amorphous Ti0.6Sc0.4O1.8 on InP by ML-r2SCAN with hybrid band edges (remark: a learned potential made the glass; this method failed a lab check) => band offset CBM(Ti₀.₆Sc₀.₄O₁.₈) − CBM(InP) 1.56 eV